Estimated by a model fitted to DFT

Task: estimate the ML-estimated HSE result for a pair made of a vacant Se site and an Al dopant on a W site in 2H-WSe₂.
Answer: complex binding energy (Al_W[0] + Va_Se[0] -> (Al_W-Va_Se)[0], isolated defects minus complex) 0.9 eV

Q: What does estimated HSE give for Na on Al's site next to interstitial Na in wurtzite AlN [P63mc] (remark: shallow levels aren't counted)?
A: The (0/-1) level relative to the valence band maximum is 1.24 eV.

Task: estimate the ML-estimated HSE result for a pair made of an O interstitial and a Re dopant on a Ce site in fluorite CeO₂.
Answer: complex binding energy (Re_Ce[+1] + Oᵢ[-2] -> (Re_Ce-Oᵢ)[-1], isolated defects minus complex) 0.96 eV

Task: estimate the ML-HSE result for a pair made of a Ti dopant on a Si site and a Te dopant on a N site in beta-Si₃N₄ (remark: shallow levels aren't counted).
Answer: (+1/0) level relative to the valence band maximum 2.75 eV

Q: What does ML-HSE give for a pair made of a Mg dopant on an In site and a Ga dopant on a P site in InP (remark: shallow levels aren't counted)?
A: The (+3/+1) level's depth below the conduction band minimum is 0.96 eV.

Task: estimate the surrogate HSE result for a pair made of a Be dopant on a Zr site and a B dopant on a Zr site in monoclinic ZrO₂ (remark: shallow levels aren't counted).
Answer: (-1/-3) level's depth below the conduction band minimum 3.36 eV

Task: estimate the surrogate HSE result for a pair made of a Se dopant on a P site and a F dopant on a P site in GaP.
Answer: complex binding energy (F_P[0] + Se_P[+1] -> (F_P-Se_P)[+1], isolated defects minus complex) 0.53 eV

Q: What does ML-estimated HSE give for P on N's site next to Ta on Ga's site in wurtzite GaN [P63mc]?
A: The complex binding energy (P_N[0] + Ta_Ga[+2] -> (P_N-Ta_Ga)[+2], isolated defects minus complex) is 0.04 eV.

Q: What does ML-HSE give for a pair made of an In dopant on a C site and a B dopant on a C site in β-SiC?
A: The complex binding energy (B_C[0] + In_C[+2] -> (B_C-In_C)[+2], isolated defects minus complex) is 1.34 eV.

Q: What does ML-estimated HSE give for a pair made of a Li dopant on a Ga site and a B dopant on an In site in CuAu-I ordered GaInAs₂ [P4̄m2, no. 115] (an ordered alloy) (remark: shallow levels aren't counted)?
A: The (-1/-2) level relative to the valence band maximum is 0.31 eV.

Q: What does ML-estimated r²SCAN give for Hfᵢ migration in tetragonal SnO (2+ charge state)?
A: The migration barrier is 1.33 eV.

Q: What does ML-estimated HSE give for a pair made of a F interstitial and a Nb dopant on a Ga site in beta-Ga₂O₃ [C2/m, no. 12]?
A: The complex binding energy (Fermi level at the host's own trapped hole's level, isolated defects minus complex) is -0.07 eV.

Task: estimate the estimated HSE result for a pair made of a Nb dopant on a W site and a Ba dopant on a W site in 2H-WS₂ [P6₃/mmc, no. 194] (remark: shallow levels aren't counted).
Answer: (-1/-2) level relative to the valence band maximum 0.99 eV

Q: What does estimated r²SCAN give for Va_In-mediated Sb_In diffusion in bixbyite In₂O₃ (1- charge state)?
A: The migration barrier is 2.49 eV.

Q: What does ML-predicted HSE give for a pair made of a Re dopant on a Hf site and an Al dopant on a Hf site in ferroelectric orthorhombic HfO₂ (remark: shallow levels aren't counted)?
A: The (+1/0) level relative to the valence band maximum is 2.95 eV.

Q: What does ML-HSE give for a pair made of a Hf interstitial and a H interstitial in ZrHfO₄ [Pc, no. 7] (an ordered alloy)?
A: The complex binding energy (Hᵢ[-1] + Hfᵢ[-1] -> (Hᵢ-Hfᵢ)[-2], isolated defects minus complex) is 0.61 eV.

Task: estimate the ML-predicted HSE result for a pair made of a vacant O site and a Cu dopant on a Be site in wurtzite BeO (remark: shallow levels aren't counted).
Answer: (0/-1) level relative to the valence band maximum 4.97 eV

Task: estimate the ML-predicted r²SCAN result for Agᵢ migration in Ge (neutral charge state).
Answer: migration barrier 0.25 eV

Q: What does ML-predicted HSE give for a pair made of a substitutional Pt atom and a substitutional Be atom in Si?
A: The complex binding energy (Be_Si[-2] + Pt_Si[0] -> (Be_Si-Pt_Si)[-2], isolated defects minus complex) is 0.56 eV.

Task: estimate the estimated HSE result for a pair made of a Re dopant on a B site and an Al dopant on a B site in h-BN (remark: shallow levels aren't counted).
Answer: (-1/-2) level relative to the valence band maximum 5.16 eV

Task: estimate the ML-estimated HSE result for a pair made of an Y dopant on a Sn site and a Ti dopant on a Sn site in rutile SnO₂ [P4₂/mnm, no. 136].
Answer: complex binding energy (Fermi level in the middle of the gap, isolated defects minus complex) 0.27 eV

Q: What does ML-HSE give for a pair made of a Li dopant on an Al site and an As dopant on an O site in alpha-Al₂O₃ (remark: shallow levels aren't counted)?
A: The (-2/-3) level relative to the valence band maximum is 4.89 eV.

Q: What does surrogate HSE give for Al on Si's site next to Cu on Si's site in HfSiO4 [I41/amd]?
A: The complex binding energy (Al_Si[0] + Cu_Si[0] -> (Al_Si-Cu_Si)[0], isolated defects minus complex) is 0.64 eV.

Q: What does surrogate HSE give for a pair made of a Sr dopant on a Zn site and a C dopant on an O site in ZnO?
A: The complex binding energy (C_O[+4] + Sr_Zn[0] -> (C_O-Sr_Zn)[+4], isolated defects minus complex) is 0.84 eV.